Neural-network predictions for materials that may not exist.

When glassy As₄₉Se₄₄Sb₇ is calculated with ML-r²SCAN+D3 (remark: a learned potential made the glass), the energy of formation is 0.00 eV/atom.